formula & space group & system & method & remark & result \\
\hline
Nb2CS2–GaTe monolayer interface & - & - & ML-r2SCAN+rVV10 & - & unrelaxed work of separation 0.3 J/m² \\
β-AlIn0.5Ga0.5O3–β-Al0.75In0.5Ga0.75O3 heterointerface on a (001) β-Al0.25Ga1.75O3 substrate & - & - & an ML model of a dielectric-dependent hybrid + SOC & this method failed a lab check & hole barrier from the first layer into the second -0.1 eV \\
Ba0.5Pb0.5Sn0.5Ti0.5O3–BaSn0.5Ti0.5O3 heterointerface on a (001) SrZrO3 substrate & - & - & an ML model of a dielectric-dependent hybrid + SOC & this method failed a lab check & hole barrier from the first layer into the second 0.4 eV \\
LiK3RuO6 (lithium potassium ruthenium oxide) & R-3c, #167 & - & ML-r2SCAN & without LO-TO splitting & top optical phonon 747 cm⁻¹ \\
bilayer of SbBiO4 & - & - & ML-r2SCAN+rVV10 & this method failed a lab check & work of separation 0.48 J/m² \\
SrMnInF7 (strontium manganese indium fluoride) & I4_1/a, #88 & - & ML-HSE06 & - & predicted band gap 4.5 eV \\
Yb2Zn3Ru & P-6 & (20-21) surface & ML-r2SCAN & - & work function 3.4 eV \\
Sr3Lu2Ga25Co2 intermetallic & C2/m, #12 & - & ML-r2SCAN & - & shear modulus 36 GPa \\